Rough figures, taken from calculations and perturbed at random

At the approximate HSE06 level, a Ta_Zr-H_i pair in monoclinic ZrO2 (P21/c) shows a charge-state transition level (-1/0) referenced to the VBM of 5.05 eV.
At the approximate HSE06 level, a La_Al-H_i pair in corundum (Al2O3) shows an association energy (energy released on pairing) for La_Al (q = +1) + H_i (q = +1) → (La_Al-H_i) (q = +2) of 0 eV.
According to approximate HSE06, a Ba_Hf-Ti_Hf pair in monoclinic HfO2 (P21/c) (remark: the host may rearrange around Ba_Hf–Ti_Hf(0); the host may rearrange around Ba_Hf(0)) has an association energy (energy released on pairing) for Ba_Hf (q = 0) + Ti_Hf (q = 0) → (Ba_Hf-Ti_Hf) (q = 0) of 0.85 eV.
According to approximate HSE06, a Fe_Ti-V_O pair in antiferrodistortive TiSrO3 (remark: sensitive to the host's soft mode; the perfect host can distort, which the reference lacks) has an association energy (energy released on pairing) for Fe_Ti (q = -1) + V_O (q = +2) → (Fe_Ti-V_O) (q = +1) of 0.27 eV.
According to approximate HSE06, a W_Hf-O_i pair in ZrHfO4 (Pc) (ordered alloy) has a charge-state transition level (0/+2) referenced to the VBM of 1.95 eV.
According to approximate HSE06, a C_S-Se_S pair in 2H-MoS2 (P63/mmc) (remark: C_S–Se_S(-1) has its parts in two layers; C_S–Se_S(-2) has its parts in two layers) has a charge-state transition level (-2/-1) referenced to the VBM of 1.34 eV.
According to approximate HSE06, In on Ga's site next to Sn on Ga's site in beta-Ga2O3 (C2/m) has an association energy (energy released on pairing) for neutral defects of 0.42 eV.
At the approximate HSE06 level, a Ti_Si-V_N pair in beta-Si3N4 shows an association energy (energy released on pairing) for Ti_Si (q = 0) + V_N (q = +3) → (Ti_Si-V_N) (q = +3) of 0.29 eV.
At the approximate HSE06 level, a Be_Si-Ga_Si pair in 4H-SiC shows an association energy (energy released on pairing) for neutral defects of 0.33 eV.
At the approximate HSE06 level, Mn on Ga's site next to Zn on Ga's site in wurtzite GaN (P63mc) shows a charge-state transition level (0/+1) referenced to the VBM of 0.89 eV.
At the approximate HSE06 level, interstitial Hf diffusion in ZrSiO4 (I41/amd) (zircon-type, charge state +4) shows a [0 0 1] migration barrier of 0.91 eV.
At the approximate HSE06 level, S on C's site next to a vacancy of C in C (Fd-3m) shows an association energy (energy released on pairing) for S_C (q = 0) + V_C (q = -1) → (S_C-V_C) (q = -1) of 9.85 eV.
At the approximate HSE06 level, a Sc_Al-Zr_Al pair in AlN shows an association energy (energy released on pairing) for Sc_Al (q = 0) + Zr_Al (q = +1) → (Sc_Al-Zr_Al) (q = +1) of -0.24 eV.
At the approximate HSE06 level, interstitial H diffusion in GeO2 (P3121) (α-quartz, charge state +1) shows a 3D migration barrier of 0.2 eV.
At the approximate HSE06 level, a Bi_Si-Bi_Si pair in Si shows an association energy (energy released on pairing) for neutral defects of 0.45 eV.
According to approximate HSE06, F on O's site next to a vacancy of O in wurtzite ZnO (P63mc) has an association energy (energy released on pairing) for neutral defects of 0.31 eV.
At the approximate r2SCAN level, interstitial Sn diffusion in BN (F-43m) (zinc-blende, charge state +2) shows a 3D migration barrier of 6.8 eV.
At the approximate HSE06 level, a B_Si-Ti_Hf pair in hafnon (HfSiO4) (remark: the host may rearrange around B_Si–Ti_Hf(+1); the host may rearrange around B_Si–Ti_Hf(+2)) shows a charge-state transition level (+1/+2) referenced to the VBM of 0.38 eV.
At the approximate HSE06 level, a Si_As-V_As pair in c-BAs (remark: Si_As–v_As(-1) can rearrange into a lower defect; Si_As–v_As(-2) can rearrange into a lower defect) shows a charge-state transition level (-2/-1) referenced to the VBM of 1.36 eV.
According to approximate r2SCAN, Nb migration by the vacancy mechanism in Pt (Fm-3m) (fcc, on Pt's site, paired with a vacancy of Pt) (remark: The lowest form has the vacancy as far from the guest as the definition allows, so they may repel, and be kept together only by the definition) has a 3D migration barrier of 2.04 eV.
At the approximate HSE06 level, a N_P-V_Ga pair in GaP (remark: N_P–v_Ga can rearrange into a lower defect; v_Ga can rearrange into a lower defect) shows an association energy (energy released on pairing) for neutral defects of -0.12 eV.
At the approximate HSE06 level, a V_La-V_O pair in rhombohedral AlLaO3 (R-3c) shows an association energy (energy released on pairing) for Fermi energy at the valence band edge of -0.27 eV.
At the approximate HSE06 level, a N_Se-P_Se pair in 2H-WSe2 (remark: N_Se–P_Se(-2) has its parts in two layers) shows an association energy (energy released on pairing) for Fermi energy at mid-gap of -0.08 eV.
At the approximate HSE06 level, a F_O-Zr_Sc pair in cubic Sc2O3 shows an association energy (energy released on pairing) for neutral defects of 0.34 eV.